Approximate values: calculated results with some random noise added.

The value we adopt for the approximate r2SCAN maximum saddle-point energy of jumps in which the solute moves of Va_Ti-mediated Al_Ti diffusion in rutile TiO2 (P4_2/mnm, charge state -5) (remark: The guest and the vacancy have formal charges of one sign, so they may repel, and be kept together only by the definition) is 1.78 eV.
Property: maximum saddle-point energy of jumps in which the solute moves; system: Va_Se-mediated Cl_Se diffusion in ZnSe (charge state +3) (remark: The guest and the vacancy have formal charges of one sign, so they may repel, and be kept together only by the definition); approximate r2SCAN value: 1.06 eV.
In this work, the maximum saddle-point energy of jumps in which the solute moves for Va_Be-mediated Zn_Be diffusion in wurtzite BeO (P6_3mc, charge state -2) at the approximate HSE06 level is 1.0 eV.
For Va_B-mediated Sn_B diffusion in zinc-blende BAs (F-43m, charge state -2) (remark: The r2SCAN search in 216 sites also met a path whose top is at only about 3.6 eV), the maximum saddle-point energy of jumps in which the solute moves expected from approximate HSE06 is about 0.9 eV.
Note on Va_B-mediated Al_B diffusion in zinc-blende BN (F-43m, charge state -3): maximum saddle-point energy of jumps in which the solute moves with approximate r2SCAN is 0.10 eV.
The approximate HSE06 number for the maximum saddle-point energy of jumps in which the solute moves of Va_Ti-mediated Mg_Ti diffusion in anatase TiO2 (I4_1/amd, charge state -6) (remark: The guest and the vacancy have formal charges of one sign, so they may repel, and be kept together only by the definition) is 2.35 eV.
System: C migration by the vacancy mechanism in LiTaO3 (R3c, rhombohedral, on O's site, paired with a vacancy of O, charge 0) (remark: The lowest form's or the saddle's largest moves, in the smaller cell and then in HSE06, add up to over 0.8 Å, so HSE06's value is less sure); functional: approximate HSE06; maximum saddle-point energy of jumps in which the solute moves: 2.2 eV.
When Va_Zn-mediated Li_Zn diffusion in zinc-blende ZnS (F-43m, charge state -3) (remark: The guest and the vacancy have formal charges of one sign, so they may repel, and be kept together only by the definition) is treated with approximate r2SCAN, the maximum saddle-point energy of jumps in which the solute moves is 0.66 eV.
We report the approximate HSE06 maximum saddle-point energy of jumps in which the solute moves for Va_Si-mediated N_Si diffusion in 4H-SiC (P6_3mc, charge state +1) (remark: In r2SCAN a form with the empty site further from the guest, or the host further rearranged, lies up to 0.9 eV below the lowest compact form; In r2SCAN the search met a form with two or more host atoms on other elements' sites, 7.3 eV under the path's top; The program warned of excitonic_instability at the lowest form or on the highest hop, so an electronic state may not be the lowest; At the highest saddle the closed shell isn't the lowest electronic state) as 8.0 eV.
For S migration by the vacancy mechanism in InP (F-43m, zinc-blende, on P's site, paired with a vacancy of P, charge 0), the maximum saddle-point energy of jumps in which the solute moves expected from approximate r2SCAN is 1.90 eV.
The short answer is that the approximate HSE06 maximum saddle-point energy of jumps in which the solute moves for P migration by the vacancy mechanism in SiC (F-43m, 3C, on Si's site, paired with a vacancy of Si, charge +1) (remark: In r2SCAN the search met a form with two or more host atoms on other elements' sites, 3.4 eV under the path's top; The program warned of excitonic_instability at the lowest form or on the highest hop, so an electronic state may not be the lowest; At the highest saddle the closed shell isn't the lowest electronic state; If the spin changes on the way, to 2 unpaired electrons, the barrier in r2SCAN could be as low as 5.68 eV; If the spin changes on the way, to 2 unpaired electrons, the barrier in HSE06 could be as low as 6.40 eV) is about 6.69 eV.
For a system consisting of Va_Al-mediated Mg_Al diffusion in θ-Al2O3 (C2/m, charge state -4), the approximate HSE06 maximum saddle-point energy of jumps in which the solute moves is about 2.34 eV.
For Va_Ga-mediated Mg_Ga diffusion in GaSb (charge state -4) (remark: The guest and the vacancy have formal charges of one sign, so they may repel, and be kept together only by the definition; In r2SCAN a form with the empty site further from the guest, or the host further rearranged, lies up to 0.1 eV below the lowest compact form; The r2SCAN search in 128 sites also met a path whose top is at only about 1.6 eV), approximate HSE06 gives the maximum saddle-point energy of jumps in which the solute moves as about 0.6 eV.
Approximate HSE06 predicts the maximum saddle-point energy of jumps in which the solute moves for Va_O-mediated N_O diffusion in bixbyite Y2O3 (Ia-3, charge state +1) to be 1.0 eV.
Density functional theory with approximate r2SCAN puts the maximum saddle-point energy of jumps in which the solute moves for Va_O-mediated F_O diffusion in hexagonal La2O3 (P-3m1, charge state +3) (remark: The guest and the vacancy have formal charges of one sign, so they may repel, and be kept together only by the definition) at about 0.3 eV.
Here the maximum saddle-point energy of jumps in which the solute moves for Va_Ni-mediated Al_Ni diffusion in Ni is given by approximate r2SCAN as about 0.84 eV.
